SrTiSiO6 in P312 by ML-r2SCAN meta-GGA (remark: without LO-TO splitting) → highest-frequency Γ mode without LO–TO splitting 836 1/cm